All results below come from a machine-learned surrogate that estimates what the named method would give; none is a calculation or measurement. Some random noise has been added.

This section concerns a cluster of four In substituted next to a vacancy in α-Ge with a single C interstitial attached (remark: all defects neutral), whose interstitial trapping energy in ML-HSE06 is about 2.9 eV.
Note that the ML-HSE06 binding energy (positive if they attract) (between neutral defects) for H_O–Mo_i in cubic indium oxide is 1.0 eV.
For the pair binding energy (neutral charge states, negative if unbound) of the nearest-neighbour pair of an adsorbed N atom and a single Zr atom replacing Mo in MoS2 monolayer, ML-HSE06 yields 1.3 eV.
For the Cr_i defect at the boundary between Si(100) and a film of LaGe (remark: an idealized interface), ML-r2SCAN gives the interfacial dopant segregation energy as -1.80 eV.
ML-HSE06 puts the binding energy of the complex (neutral pair from neutral constituents, energy cost of separating the pair) for Ca on La's site next to Ge on Al's site in rhombohedral LaAlO3 (R-3c) at 4.5 eV.
